Machine-learning estimates, not calculations

TaO$_2$(101) (P4$_2$/mnm) deposited on Cu(100) (Fm$\bar{3}$m) | surrogate r²SCAN+rVV10 | W$_{sep}$ 1.7 J/m²
TaRu(111) (P4/mmm) deposited on BaTiO$_3$(210) (P4mm) | surrogate r²SCAN+rVV10 (remark: this method failed a lab check: work of separation) | W$_{sep}$ 2.49 J/m²
Pt$_2$B(0001) (P6$_3$/mmc) deposited on Nb$_3$Te(111) (Pm$\bar{3}$n) | surrogate r²SCAN+rVV10 | W$_{sep}$ 3.95 J/m²
HfRu(111) (Pm$\bar{3}$m) deposited on NiTe$_2$(0001) (P$\bar{3}$m1) | surrogate r²SCAN+rVV10 | W$_{sep}$ 2.62 J/m²